Machine-learning estimates, not calculations

estimated hybrid DFT (HSE06) gives a defect pair of an Al monovacancy and the F interstitial (V_Al–F_i) in zinc-blende AlAs a binding energy E_b (positive if bound) for V_Al[0] + F_i[−] -> (V_Al-F_i)[−] of 1.1 eV. ML-predicted hybrid DFT (HSE06) gives La on In's site next to interstitial H in InGaZnO4 [P2/m] (an ordered alloy) a binding energy E_b (positive if bound) for La_In[0] + H_i[+] -> (La_In-H_i)[+] of 0.2 eV. ML-DFT (r2SCAN) predicts that vacancy-mediated As diffusion on the Zr sublattice in monoclinic ZrO2 (q = -3) has a migration barrier of 3.25 eV. ML-predicted hybrid DFT (HSE06) predicts that Cl on C's site next to Sb on Si's site in 4H-SiC [P63mc] (remark: shallow levels aren't counted) has an E(2+/+) - E_VBM of 2.18 eV. ML-predicted hybrid DFT (HSE06) gives Al on Hf's site next to a vacancy of Zr in HfZrO4 [Pc] (an ordered alloy) a binding energy E_b (positive if bound) for E_F at the CBM of -0.04 eV. surrogate hybrid DFT (HSE06) predicts that a defect pair of C at the N position and Mn at the Al position (C_N–Mn_Al) in wurtzite AlN [No. 186] has a binding energy E_b (positive if bound) for C_N[−] + Mn_Al[0] -> (C_N-Mn_Al)[−] of 0.71 eV. surrogate hybrid DFT (HSE06) gives a defect pair of As at the Hf position and an O self-interstitial (As_Hf–O_i) in m-HfO2 a binding energy E_b (positive if bound) for As_Hf[+] + O_i[+] -> (As_Hf-O_i)[2+] of 0.17 eV. ML-estimated hybrid DFT (HSE06) gives a defect pair of P at the Sn position and P at the Sn position (P_Sn–P_Sn) in alpha-SnO a binding energy E_b (positive if bound) for E_F at the CBM of 0.65 eV. ML-hybrid DFT (HSE06) predicts that a defect pair of Cd at the Zn position and Si at the S position (Cd_Zn–Si_S) in zinc-blende ZnS has a binding energy E_b (positive if bound) for Cd_Zn[0] + Si_S[0] -> (Cd_Zn-Si_S)[0] of 0.38 eV. estimated hybrid DFT (HSE06) predicts that P hopping between interstitial positions in bixbyite In2O3 (q = +3) has a migration barrier of 1.51 eV. ML-predicted hybrid DFT (HSE06) gives a defect pair of Ag at the Ge position and Re at the Ge position (Ag_Ge–Re_Ge) in zinc-blende Si0.5Ge0.5 [No. 216] (an ordered alloy) a binding energy E_b (positive if bound) for Ag_Ge[−] + Re_Ge[+] -> (Ag_Ge-Re_Ge)[0] of 0.95 eV. ML-predicted hybrid DFT (HSE06) gives Cl hopping between interstitial positions in bixbyite Y2O3 (q = -1) a migration barrier of 1.52 eV.